1. RhO(OH) [Pmn21]: ML-r²SCAN (remark: without LO-TO splitting) highest phonon wavenumber at q = 0 (without LO–TO splitting) 2076 cm^-1
2. SrGdAgO3 [P21/m]: ML-r²SCAN (remark: without LO-TO splitting) highest phonon wavenumber at q = 0 (without LO–TO splitting) 580 cm^-1
3. hexagonal RuMo [P6/mmm, no. 191]: ML-r²SCAN (remark: without LO-TO splitting) highest phonon wavenumber at q = 0 (without LO–TO splitting) 246 cm^-1
4. monoclinic V3SbMoAs3O20 [Cc, no. 9]: ML-r2SCAN+rVV10 (remark: without LO-TO splitting) highest phonon wavenumber at q = 0 (without LO–TO splitting) 1004 cm^-1
5. triclinic Cu3HgO4 [P-1, no. 2]: ML-r2SCAN+U (remark: without LO-TO splitting) highest phonon wavenumber at q = 0 (without LO–TO splitting) 631 cm^-1
6. monoclinic Pb2InTaO6 [C2/m, no. 12]: ML-r²SCAN (remark: without LO-TO splitting) highest phonon wavenumber at q = 0 (without LO–TO splitting) 801 cm^-1
7. ScO2 [P21/c]: ML-PBEsol+U (remark: without LO-TO splitting) highest phonon wavenumber at q = 0 (without LO–TO splitting) 873 cm^-1
8. monoclinic Zn6Te5Se [C2/m, no. 12]: ML-r2SCAN+rVV10 (remark: without LO-TO splitting) highest phonon wavenumber at q = 0 (without LO–TO splitting) 200 cm^-1